ML-PBEsol predicts that tetragonal YBe2C2 (yttrium beryllium carbide) (P4/mbm) has a ρ(300 K) of 20 μΩ·cm.

ML-r2SCAN+rVV10 predicts that triclinic C22H14N2 (P-1) has an effective mass of holes of 5 m_0.